Estimates, from a fitted model

# ML-estimated volume per atom [Å³/atom]
ZrCuSi | 15.62
Gd4N2Br3 | 22.5
YbZn5In | 18.40
Mg3InGaO6 | 11.39
Ga0.8Co0.2 | 16.13
Ru5Zn | 13.77
Ca2P3Pb3ClO12 | 14.46
CdCuS2O6 | 13.44
Ti2BS (space group No. 194) | 13.10
Tl2Pd3S4 | 21.4
Ge(Mo3S4)2 | 18.03
K2NO3F | 16.64
ErPb2SO6 | 14.94
Nd2Zn2GeS7 | 22.0
Li2OsO3 | 9.01
NiSn4 | 22.3
AgH8Ti3S3N5 | 11.92
CsTlH5C3F4 | 13.91
CaSrP2O7 | 13.26
MnSb2S4H8O4 | 14.44
Pr0.49Ca0.285Sr0.015Ho0.21CoO3 | 10.65
TbP3C3NBrO13 | 16.47
SrTlMg | 30.7
ZnVH8N6ClO3 | 10.19